# Estimates from a network trained on simulations for known or invented materials (not simulated directly)

ML-r²SCAN run on monoclinic Pd4Fe3Ge2 (C2/m) finished: ωp = 4.70 eV
ML-r²SCAN run on monoclinic Gd3Y13O24 (C2) finished: electron effective mass = 0.61 m_0
ML-r2SCAN+rVV10 with HSE06 band edges run on BaGeSiS4 (P21/m), Fe on Ge's site (remark: further charges may be stable) finished: transition level ε(+/0) measured from the VBM = 0.84 eV
ML-r2SCAN+rVV10 run on two-layer GaHBr slab (remark: this method failed a lab check) finished: ideal work of separation = 0.170 J/m^2